{"compound": "Sc5SbTe4", "space_group": "I4/mmm", "method": "ML-r2SCAN+rVV10", "remark": "probably metallic, and in good metals electrons carry most of the heat", "minimum lattice thermal conductivity [W/(m K)]": 0.614}
{"compound": "TiFe3Ge5O16", "space_group": "C2/m", "method": "ML-r2SCAN+U", "minimum lattice thermal conductivity [W/(m K)]": 1.75}
{"compound": "La5Zn4Ga", "space_group": "P4/mmm", "method": "ML-r2SCAN", "remark": "probably metallic, and in good metals electrons carry most of the heat", "minimum lattice thermal conductivity [W/(m K)]": 0.478}
{"compound": "Ti3CrGa2", "space_group": "Cmmm", "method": "ML-r2SCAN", "remark": "probably metallic, and in good metals electrons carry most of the heat", "minimum lattice thermal conductivity [W/(m K)]": 1.14}
{"compound": "Cs2CeBi2Se6", "space_group": "C2/m", "method": "ML-r2SCAN+rVV10", "minimum lattice thermal conductivity [W/(m K)]": 0.305}
{"compound": "Zn8Cu3Rh6Au16", "space_group": "Immm", "method": "ML-r2SCAN", "remark": "probably metallic, and in good metals electrons carry most of the heat", "minimum lattice thermal conductivity [W/(m K)]": 0.649}
{"compound": "Ni3IrPd4", "space_group": "I4/mmm", "method": "ML-r2SCAN", "remark": "probably metallic, and in good metals electrons carry most of the heat", "minimum lattice thermal conductivity [W/(m K)]": 1.00}
{"compound": "Cu2BeRe6Te3S8", "space_group": "C2/c", "method": "ML-r2SCAN", "minimum lattice thermal conductivity [W/(m K)]": 0.562}
{"compound": "Cu5SiSb", "space_group": "P4/mmm", "method": "ML-r2SCAN", "remark": "probably metallic, and in good metals electrons carry most of the heat", "minimum lattice thermal conductivity [W/(m K)]": 0.91}
{"compound": "Ba3Mg2Au4Zn2", "space_group": "P-3m1", "method": "ML-r2SCAN", "remark": "probably metallic, and in good metals electrons carry most of the heat", "minimum lattice thermal conductivity [W/(m K)]": 0.315}
{"compound": "CuSc3S6", "space_group": "P-3m1", "method": "ML-r2SCAN+rVV10", "remark": "probably metallic, and in good metals electrons carry most of the heat", "minimum lattice thermal conductivity [W/(m K)]": 0.796}
{"compound": "HfPt6Sn", "space_group": "P4/mmm", "method": "ML-r2SCAN", "remark": "probably metallic, and in good metals electrons carry most of the heat", "minimum lattice thermal conductivity [W/(m K)]": 0.734}
{"compound": "ScGaRhSn", "space_group": "F-43m", "method": "ML-r2SCAN", "remark": "probably metallic, and in good metals electrons carry most of the heat", "minimum lattice thermal conductivity [W/(m K)]": 0.692}
{"compound": "Ir2In3", "space_group": "C2/m", "method": "ML-r2SCAN", "remark": "probably metallic, and in good metals electrons carry most of the heat", "minimum lattice thermal conductivity [W/(m K)]": 0.606}
{"compound": "Co3Rh2Pd4", "space_group": "R-3m", "method": "ML-r2SCAN", "remark": "probably metallic, and in good metals electrons carry most of the heat", "minimum lattice thermal conductivity [W/(m K)]": 1.04}
{"compound": "Sr2MgGe3", "space_group": "Pnma", "method": "ML-r2SCAN", "remark": "probably metallic, and in good metals electrons carry most of the heat", "minimum lattice thermal conductivity [W/(m K)]": 0.625}